Learned estimates of DFT results:

Calculations on MgAl2O4(100) grown on ZnTe(100) with ML-r2SCAN+rVV10 yield an interface dipole (ID) of 0.33 eV. With ML-r2SCAN+rVV10, we obtain for BaF2(110) grown on HfO2(001) (Pbca) an interface dipole (ID) of -2.72 eV. With ML-r2SCAN+rVV10, we obtain for Ni3B(001) grown on cubic LaAlO3(110) an interface dipole (ID) of 1.22 eV. Calculations on SnO2(110) grown on Mg2Ge(111) with ML-r2SCAN+rVV10 yield an interface dipole (ID) of 2.47 eV. With ML-r2SCAN+rVV10, we obtain for cubic GeTe(110) grown on ZnCN2(110) an interface dipole (ID) of -0.53 eV. Calculations on rhombohedral LaAlO3(0001) grown on SrIn2P2(0001) with ML-r2SCAN+rVV10 yield an interface dipole (ID) of -1.19 eV. Calculations on P63/mmc WB2(0001) on Imma MgB7(010) with ML-r2SCAN+rVV10 yield an interface dipole (ID) of 1.52 eV. With ML-r2SCAN+rVV10, we obtain for P4/nmm LiOH(001) on Fdd2 Au2O3(110) an interface dipole (ID) of -2.57 eV.